{"compound": "orthorhombic CoSiAg5F12", "space_group": "#60", "method": "ML-r2SCAN+U", "G-modulus [GPa]": 12}
{"compound": "amorphous P0.8Y0.2O2.3 on top of GaN", "method": "ML-r2SCAN with hybrid band edges", "remark": "a learned potential made the glass; this method failed a lab check", "CBO (P0.8Y0.2O2.3 relative to GaN) [eV]": 4.6}